Estimated by a model fitted to DFT

Within ML-estimated r2SCAN+rVV10, a ruthenium diarsenide (010)/thallium fluoride (100) junction is found to have a W_sep of 0.4 J/m2.
Within ML-estimated r2SCAN+rVV10, a nickel(100)/PtTe(0001) junction is found to have a W_sep of 2.2 J/m2.
Within ML-estimated r2SCAN+rVV10, Pnma BaBr2(101) on P63mc GaN(10-10) is found to have a W_sep of 0.9 J/m2.
Within ML-estimated r2SCAN+rVV10, P63/mmc Zr3Al3C5(0001) on R-3 ZnGeO3(0001) (remark: this method failed a lab check: work of separation) is found to have a W_sep of 1.8 J/m2.
a chrome carbide (001)/manganese antimonide (10-10) junction was studied in ML-estimated r2SCAN+rVV10, where its W_sep equals 2.7 J/m2.
Within ML-estimated r2SCAN+rVV10, a strontium(10-10)/dysprosium dihydride (111) junction is found to have a W_sep of 0.8 J/m2.
Within ML-estimated r2SCAN+rVV10, a tin(100)/hafnium disulfide (0001) junction (remark: this method failed a lab check: work of separation) is found to have a W_sep of 0.5 J/m2.
Fm-3m ThSe(100) on C2/m Nb2Se(001) was studied in ML-estimated r2SCAN+rVV10, where its W_sep equals 1.2 J/m2.
a nickel arsenide (10-10)/SrCaSn(100) junction was studied in ML-estimated r2SCAN+rVV10 (remark: this method failed a lab check: work of separation), where its W_sep equals 1.6 J/m2.
Within ML-estimated r2SCAN+rVV10, a chrome carbide (001)/tantalum nitride (10-11) (P-6m2) junction is found to have a W_sep of 4.9 J/m2.
a NdCd(100)/Hf3Ge(100) junction was studied in ML-estimated r2SCAN+rVV10, where its W_sep equals 3 J/m2.
I-42m V3S(101) on P63/mmc Os(10-10) was studied in ML-estimated r2SCAN+rVV10, where its W_sep equals 5 J/m2.